Ir2Si3 (No. 164), Si and Ir on each other's sites, charge: 0
functional: ML-r2SCAN
defect formation energy E_form of a closely spaced antisite pair: 2.33 eV

AgSbTe3 (No. 194)
functional: ML-r2SCAN+rVV10
bulk elastic modulus: 46.4 GPa

ScZnCu4O2 (No. 120), scandium vacancy diffusion, path: the easiest
functional: ML-r2SCAN on a learned potential's paths
migration energy: 2.04 eV

amorphous As30Si27Se22Ge21
functional: ML-r2SCAN+rVV10
remark: a learned potential made the glass
formation energy per atom: -0.03 eV per atom

Hf(0001)/PtSe2 monolayer
functional: ML-r2SCAN+rVV10
work of separation without relaxation: 3.02 J m⁻²

Gd2Te2(Te2) (No. 12), (11-1) face
functional: an ML model of the study of adsorption in HSE06 (starting from r2SCAN's structures)
HSE06 adsorption energy of F: -0.34 eV

MgPtTeO6 (No. 102)
functional: ML-r2SCAN
shear modulus: 94 GPa

TiGe2/GaAs(110) interface
functional: ML-r2SCAN
specific interface energy γi: 0.98 J m⁻²

Dy2Mg3Ag2 (No. 12)
functional: ML-r2SCAN
shear modulus: 23.8 GPa

β-Al1.5In0.5O3/β-Al1.25In0.5Ga0.25O3 on β-Al0.5In0.5GaO3(010)
functional: an ML model of a dielectric-dependent hybrid+SOC
remark: this method failed a lab check
electron barrier from β-Al1.5In0.5O3 into β-Al1.25In0.5Ga0.25O3: -0.38 eV

amorphous Se38Ge34Hf28
functional: ML-r2SCAN+rVV10
remark: a learned potential made the glass
density (d): 7.82 g/cm^3

VW6Mo (P4/mmm)
functional: ML-r2SCAN, quasi-harmonic to first order
average linear CTE at room temperature (r2SCAN): 4.7 10⁻⁶/K

ordered Ba0.5Ca0.5CO3 (No. 26), oxygen interstitial, at the chemical potential limit most favorable to the defect
functional: ML-r2SCAN with HSE06 band edges
remark: further charges may be stable
formation energy ΔEf with the Fermi level at the center of the bandgap: 1.17 eV

amorphous S58Sb22As13Se7
functional: ML-r2SCAN+rVV10
remark: a learned potential made the glass
density (d): 3.73 g/cm^3

PbGe0.5Hf0.5O3–AgNbO3 heterointerface grown on PbHf0.5Ge0.5O3(001)
functional: an ML model of a dielectric-dependent hybrid+SOC
remark: this method failed a lab check
electron barrier from PbHf0.5Ge0.5O3 into AgNbO3: -1.15 eV

LiLaGa4S8 (No. 70), lanthanum antisite on the gallium site
functional: ML-HSE06
remark: further charges may be stable
donor level (+1/0) above Ev: 0.64 eV